Estimates from a network trained on simulations for known or invented materials (not calculations):

At the ML-r²SCAN level, a (1 0 1)-oriented AgIn<sub>5</sub>Te<sub>8</sub> surface (C2, monoclinic) shows an E<sub>ad</sub> of H using r²SCAN of 0.31 eV.
According to ML-RPBE, a (0 2 1)-oriented Sr<sub>2</sub>Pd<sub>4</sub>Ga<sub>3</sub> surface (Cmce, orthorhombic) has a RPBE adsorption energy of O of -0.64 eV.
According to ML-r²SCAN, the (10-14) surface of Pt2S3 (R-3m) has a r2SCAN-calculated adsorption energy E<sub>ads</sub> for CO of -1.19 eV.
According to ML-RPBE, the (140) surface of Y2Al2GeSi (Amm2) has a RPBE adsorption energy of N of -0.93 eV.
According to ML-RPBE, the (001) surface of Sr4GaSn12Pt3 (P42/m) has a RPBE adsorption energy of CO of -0.38 eV.
According to ML-RPBE, a (10-10)-oriented Zr<sub>3</sub>ZnN<sub>2</sub> surface (P6<sub>3</sub>/mmc, hexagonal) has a RPBE adsorption energy of N of -1.66 eV.
At the ML-RPBE level, a (1 0 0)-oriented Ba<sub>2</sub>Zr<sub>3</sub>Zn<sub>4</sub> surface (P2<sub>1</sub>/c, monoclinic) shows a RPBE adsorption energy of NH of -0.85 eV.
At the ML-RPBE level, a (1 1 0)-oriented Ba<sub>5</sub>Cu<sub>2</sub>O<sub>8</sub> surface (I4/mmm, tetragonal) shows a RPBE adsorption energy of H of -1.54 eV.
At the ML-r²SCAN level, a (1 0 -1)-oriented Ca<sub>2</sub>PtSi surface (P2<sub>1</sub>/m, monoclinic) shows an E<sub>ad</sub> of O using r²SCAN of -1.74 eV.
According to ML-RPBE, the (0001) surface of UB2C (R-3m) has a RPBE adsorption energy of N of -1.65 eV.
At the ML-RPBE level, the (110) surface of Nd3P (P42/n) shows a RPBE adsorption energy of O of -2.97 eV.
According to ML-RPBE, a (0001)-oriented Cr<sub>3</sub>S<sub>4</sub> surface (R-3m, rhombohedral) has a RPBE adsorption energy of H of 0.32 eV.
According to ML-RPBE, a (0001)-oriented VRe<sub>2</sub>Ga<sub>3</sub>Si<sub>3</sub> surface (R-3m, rhombohedral) has a RPBE adsorption energy of O of 0.07 eV.
According to an ML model of the study of adsorption in HSE06 (starting from r2SCAN's structures), a (1 3 0)-oriented orthorhombic indium(III) molybdate surface has an OH adsorption energy (HSE06) of 2.25 eV.
At the ML-RPBE level, the (010) surface of Bi4Se3O3 (Pmc21) shows a RPBE adsorption energy of H of 0.62 eV.
At the ML-RPBE level, the (10-14) surface of InSiTe (R-3m) shows a RPBE adsorption energy of H of 0.07 eV.
At the ML-RPBE level, a (0 1 0)-oriented Al<sub>5</sub>SnAs<sub>3</sub>Se surface (Cm, monoclinic) shows a RPBE adsorption energy of OH of -0.93 eV.
According to ML-RPBE, a (0 0 1)-oriented Sc<sub>2</sub>NiSb<sub>4</sub> surface (P-4m2, tetragonal) has a RPBE adsorption energy of CO of -0.64 eV.
At the ML-r²SCAN level, the (100) surface of GaB26As27 (I-4m2) shows a r2SCAN-calculated adsorption energy E<sub>ads</sub> for N<sub>2</sub> of -0.21 eV.
According to ML-r²SCAN, the (100) surface of LaPt2 (Fd-3m) has an E<sub>ad</sub> of O using r²SCAN of -2.03 eV.
According to ML-RPBE, a (10-11)-oriented CuZn<sub>3</sub>Te<sub>6</sub> surface (P-31m, trigonal) has a RPBE adsorption energy of H of 0.28 eV.
At the ML-RPBE level, a (10-11)-oriented Na<sub>4</sub>BeP<sub>2</sub> surface (R-3m, rhombohedral) shows a RPBE adsorption energy of C of 4.26 eV.
According to ML-r²SCAN, a (1 1 -2)-oriented ZrAsTe surface (C2/m, monoclinic) has an E<sub>ad</sub> of F using r²SCAN of -0.95 eV.
According to ML-RPBE, a (0 0 1)-oriented Ce<sub>2</sub>UTaN<sub>6</sub> surface (P2<sub>1</sub>/c, monoclinic) has a RPBE adsorption energy of H of -0.47 eV.
At the ML model of the study of adsorption in HSE06 (starting from r2SCAN+rVV10's structures) level, a (1 0 0)-oriented FePt<sub>4</sub>Au surface (Immm, orthorhombic) shows a ΔE_S* (HSE06) of -1.52 eV.
According to ML-RPBE, a (11-20)-oriented ScFe<sub>6</sub>In<sub>6</sub> surface (R-3m, rhombohedral) has a RPBE adsorption energy of OH of -0.99 eV.
According to ML-r²SCAN, a (0 0 1)-oriented Ti<sub>6</sub>FeSn<sub>2</sub> surface (I4/mcm, tetragonal) has an E<sub>ad</sub> of F using r²SCAN of -2.78 eV.
At the ML-RPBE level, a (1 1 -2)-oriented Hf<sub>4</sub>ZnAl surface (C2/m, monoclinic) shows a RPBE adsorption energy of C of 0.53 eV.
At the ML model of the study of adsorption in HSE06+D4 (starting from r2SCAN's structures) level, a (1 1 0)-oriented La<sub>4</sub>ScTi<sub>12</sub>Si<sub>2</sub>Ge<sub>2</sub> surface (Fm-3m, cubic) shows an adsorption energy of fluorine from HSE06 with the D4 dispersion correction of -3.23 eV.
At the ML-RPBE level, the (110) surface of Ta2V2Cu2MoRu (P4/mmm) shows a RPBE adsorption energy of HCOO of -2.54 eV.
According to ML-r²SCAN, a (0 0 1)-oriented MnPdAl<sub>2</sub> surface (I4/mmm, tetragonal) has a r2SCAN-calculated adsorption energy E<sub>ads</sub> for OH of -1.41 eV.
According to ML-RPBE, the (110) surface of CsC2AsH6S2 (C2/c) has a RPBE adsorption energy of S of 0.60 eV.